{"formula": "Hf₄SiB₄N(101̄2) surface", "sg": "P6₃/mmc", "xc": "ML-r²SCAN", "γ_surf [J/m^2]": 2.6}
{"formula": "ZrMoGa₆", "sg": "P4/mmm", "xc": "ML-r²SCAN", "ωp [eV]": 2.8}
{"formula": "Ba₄SrZn₃In₃Pt", "sg": "P1", "xc": "ML-r²SCAN+rVV10", "estimated band-gap energy [eV]": 0.0}
{"formula": "non-crystalline 53.9HfO₂–19.8Nb₂O₅–26.3ZrO₂ (mol%)", "xc": "ML-r²SCAN+rVV10", "remark": "a learned potential made the glass", "per-atom formation energy [eV/atom]": -3.4}